formula  space group  theory  incompressibility [GPa]
tetragonal Al3Cu2Ir4Y  P4/mmm  ML-r2SCAN  182
orthorhombic K3O4Pu  Cmmm  ML-r2SCAN+U  54